Machine-learning estimates, not calculations

## orthorhombic Ta5B6(010) grown on tetragonal W2B(101)
surrogate r2SCAN+rVV10 results
work of separation (WoS): 5.9 J/m^2

## P4/nmm ZrSiS(001) on Pm-3m YAg(100)
surrogate r2SCAN+rVV10 results
work of separation (WoS): 2.53 J/m^2